Zn2Fe(PS4)2 (#2) / ML-r2SCAN+U / vibrational free energy at 600 K -111 meV per atom
Pnma BiCuS2(001) on P-3m1 AgScSe2(10-12) / ML-r2SCAN+rVV10 / interface dipole barrier -0.15 eV
Ba2MnHfSe5 (#83), at a temperature of 300 K / ML-r2SCAN+rVV10 / median speed of heat-carrying phonons 1.70 km/s
SrLaPb2 (Amm2) / ML-r²SCAN / lowest bulk plasmon energy 11.4 eV
GdZr4Zn15Sn2 (#129) / ML-r²SCAN / hyperbolic bandwidth 0.000 eV
Y4InSbS9 (#41) / ML-r2SCAN shifted to the HSE06 gap / V-number 9.8
SrPd2SnGe (#129) / ML-r²SCAN / E_form (SOC) -0.74 eV per atom
La2CoPt3As4 (P-4m2) / ML-r²SCAN / minimum unscreened plasma energy over polarizations 2.12 eV
Ti4Al36Fe2Co21Ni3 (#129) / ML-r²SCAN / magnetisation μ0M 0.007 T
Li2BaZr(SO4)2 (#147) / ML-r²SCAN / c-axis hole mass mh,c 4.9 m_e
Cu8Ga2B (C2/m) / ML-r²SCAN / average acoustic velocity 2.69 km/s
LaW2As5 (#2) / ML-r²SCAN / real permittivity ε′ at 633 nm 13.4
AgGdSiO4 (#82) / ML-r²SCAN / E_CB2 − E_CB1 2.79 eV
Ni4Cu2Mg3 (C2/m) / ML-r²SCAN / ratio of absorption cross-section to particle volume for a small sphere suspended in water at wavelengths of 400 to 700 nm 20.5 μm²/μm³
Ca5Tb4Ge10 (#65) / ML-r²SCAN / density 5.82 g/cm³
CaIn3Ge2 (#65) / ML-r²SCAN / Im ε_inter at ħω = 5 eV 3.62
Se6Ca18N4O6 (#14) / ML-r2SCAN+rVV10 / hole DOS mass mdh 3.65 m_e
KLiGe2Te3 (P63/mmc) / ML-r2SCANh, of the electrons alone, at long wavelengths / index of refraction 3.40
Np4PuS10 (#87), at a temperature of 300 K / ML-r²SCAN / lattice component of thermal diffusivity 1.90 mm²/s
Cs2NiP2S6 (P21/c), at 300 K / ML-r2SCAN+rVV10 / median speed of heat-carrying phonons 1.75 km/s
Li2La2Sn3O10 (#139) / ML-r²SCAN / V/N 12.9 Å^3/atom
CrBi2I6Cl3 (#44) / ML-r2SCAN+U+rVV10 / second-order elastic constant C33 18 GPa
Rh3Zr2V3 (Immm) / ML-r²SCAN / D(EF) 0.73 per eV per atom
Sr2MgGa3Al4 (#115) / ML-r²SCAN / Pugh's ratio B/G 1.44